compound	functional	remark	hole barrier from the first layer into the second [eV]
junction between AlP0.25As0.75 and AlAs, (110) orientation, at the in-plane lattice constant of GaAs0.875P0.125	ML-HSE06 + SOC	this method failed a lab check	-0.13
junction between Ga0.3125In0.6875P and ZnSe0.625S0.375, (001) orientation, at the in-plane lattice constant of Zn0.6875Cd0.3125S	ML-HSE06 + SOC	this method failed a lab check	0.75
junction between In0.0625Al0.6875Ga0.25As and Al0.25In0.75P, (001) orientation, at the in-plane lattice constant of GaAs	ML-HSE06 + SOC	this method failed a lab check	0.18
junction between InP0.875As0.125 and Al0.6875In0.3125As, (001) orientation, at the in-plane lattice constant of GaAs	ML-HSE06 + SOC	this method failed a lab check	0.03
junction between MgS and Sn0.03125Ge0.96875, (001) orientation, at the in-plane lattice constant of GaAs0.5625Sb0.4375	ML-HSE06 + SOC	this method failed a lab check	-2.36
In0.375Ga0.625As/In0.125Al0.875As0.75P0.25 on In0.125Al0.875As(001)	ML-HSE06 + SOC	this method failed a lab check	0.63
Si0.03125Ge0.96875/In0.25Al0.75P0.8125Sb0.1875 on Ge(110)	ML-HSE06 + SOC	this method failed a lab check	0.95
junction between GaP0.375As0.625 and GaP0.875As0.125, (001) orientation, at the in-plane lattice constant of AlAs0.25P0.75	ML-HSE06 + SOC	this method failed a lab check	0.28
junction between InAs0.375P0.0625Sb0.5625 and Ga0.5In0.5Sb, (001) orientation, at the in-plane lattice constant of In0.9375Al0.0625P	ML-HSE06 + SOC	this method failed a lab check	-0.26
junction between In0.125Al0.5625Ga0.3125N and Al0.75In0.25N, (0001) orientation, at the in-plane lattice constant of AlN	ML-HSE06 + SOC	this method failed a lab check	-0.09
junction between In0.3125Al0.6875As0.3125P0.6875 and Hg0.125Cd0.875S0.6875Se0.3125, (001) orientation, at the in-plane lattice constant of In0.5Ga0.5P	ML-HSE06 + SOC	this method failed a lab check	0.38
GaP/In0.125Ga0.875As on GaAs0.875Sb0.125(001)	ML-HSE06 + SOC	this method failed a lab check	-0.23